Learned estimates of DFT results for possibly hypothetical materials:

Crystal  Symmetry  Functional  ΔH_f [eV/atom]
Sc4BAs5  P31m  ML-r²SCAN  -1.12
InAtAuBrCl4  P4mm  ML-r²SCAN+rVV10  -0.75